About these data: all values are estimated by a machine-learned model of the named method and are neither calculated nor measured. Some random noise has been added.

For a system consisting of the complex formed when one vanadium atom in an interstitial position joins a cluster of three C substituted next to a vacancy in silicon, the surrogate HSE06 capture energy (drop in energy on adding one neutral interstitial to the neutral cluster) is 3.80 eV.
The entry for an extra Cr atom between lattice sites attached to the vacancy-centred Zn3V cluster in germanium records the surrogate HSE06 interstitial binding energy (relative to the existing neutral cluster and a distant neutral interstitial, positive if bound) as 1.84 eV.
The neutral-state binding energy obtained with surrogate HSE06 for a complex of the Na_Si substitutional defect and a single vanadium interstitial at nearest-neighbour separation in SiGe, ordered as zinc blende (the real alloy is random) is 2.49 eV.
Question: For a vacancy whose nearest neighbours include two Ga and two Zn in Ge, what is the cluster binding energy (isolated neutral vacancy and dopants minus the neutral cluster) in surrogate HSE06? Answer: 2.8 eV.
If surrogate HSE06 is used for the BGa3V cluster in Ge (Fd-3m) (remark: all defects neutral), the resulting overall binding energy is 1.6 eV.
According to surrogate HSE06, the neutral-pair binding energy (positive when the pair is more stable than its separate neutral parts) for the nearest-neighbour configuration of Si on a host lattice site and Ca at a site normally held by Ge in Ge equals 0.7 eV.
With surrogate HSE06, the stepwise interstitial binding energy for a single Pt interstitial added to a complex of one vacancy and two S on adjoining lattice sites in Ge (Fd-3m) (remark: all defects neutral) is about 2.3 eV.
The stepwise interstitial binding energy for germanium containing one S atom in an interstitial position attached to the Ga3V complex (remark: all defects neutral), according to surrogate HSE06, is 5.5 eV.
The surrogate HSE06 binding energy (separated minus paired, all defects neutral) for the nearest-neighbour configuration of one Te atom in place of a host Ge atom and a single Hf interstitial in germanium is about 0.9 eV.
In surrogate HSE06, the pair binding energy (energy of the isolated neutral defects minus that of the neutral pair) associated with the nearest-neighbour pair of one N atom in place of a host Ge atom and the Au-on-Si substitution in SiGe (F-43m) is about 1.7 eV.
For a single O interstitial in the first coordination shell of Nb at a site normally held by Ge in SiGe (F-43m), the neutral-state binding energy expected from surrogate HSE06 is about 2.0 eV.
Surrogate HSE06 puts the total association energy (energy released when the vacancy and all dopants come together, all species neutral) for the dopant-decorated vacancy C3AsV in germanium at 2.2 eV.
The surrogate HSE06 data give the total binding energy (energy released on assembling the neutral cluster from isolated neutral defects) for a cluster of three Al and one In substituted next to a vacancy in Ge (Fd-3m) as about 2.62 eV.
For F on the Ge sublattice and Sc substituting for Ge in adjacent positions in the SiGe, ordered as zinc blende (the real alloy is random) lattice, the binding energy (drop in energy from two distant neutral defects to one neutral pair) expected from surrogate HSE06 is about 2.78 eV.
For the defect in Ge made by adding Nb at an interstitial site to a vacancy with four S on neighbouring lattice sites (remark: all defects neutral), we find the surrogate HSE06 binding energy of the added interstitial to be about 2.20 eV.
